Estimates, from a fitted model

# ML-estimated band gap [electron volts]; ML-estimated room-temperature thermal conductivity [W/(m K)]; ML-estimated atomic volume [Å³]; ML-estimated static dielectric constant ε_s
Li0.3Cs1.7Te: 2.9 0.53 46.6 7.7
Al0.973Te0.95Se0.05: 2.0 3.62 29.1 12
Eu3Si4GeN9O: 2.4 8.7 12.39 12
CsK8(La7O12)3: 4.9 1.67 17.99 22
Na3Ta5Nb4O24: 3.7 2.08 11.47 41
GaAs0.51P0.49: 2.0 21.1 21.4 12
Cs2HfBr6: 4.2 0.54 35.5 7.5
CuGa0.96Sn0.04S2: 2.4 4.87 18.89 9
Cs1.7K0.3RbEuCl6: 3.0 0.89 36.0 6.2
SmHSe: 2.0 3.48 17.77 17
Gd3Lu6Mn3Ru2O23: 1.1 1.93 12.04 22
Ba2CaP2: 1.7 1.33 32.5 19
Ba4Ge2.2C0.8S9Br2: 3.0 0.72 28.0 9
La0.97Y0.03NbO4: 4.4 2.69 13.83 20
P5AuS14: 2.1 2.50 25.6 6.9
CuGa0.77In0.23S2: 2.1 3.35 19.36 9
Cs0.19Rb0.81SnI3 [Pnma]: 1.7 0.292 42.8 19
Na2.3K0.7MoO4F: 4.6 1.64 15.55 6.3
CuInS0.81Se1.19 [I-42d]: 1.1 3.99 22.9 12
Cd0.61Mg0.39Se [P63mc]: 2.6 2.94 27.1 8
CuPtO3 [Pnma]: 1.3 10.0 10.81 12
Cu0.85Ta0.15P10: 1.4 4.57 20.7 11
AgBe2BO3F2: 4.6 2.85 10.86 6.7
Cu1.8Au0.2MnGeS4: 2.1 1.61 19.52 10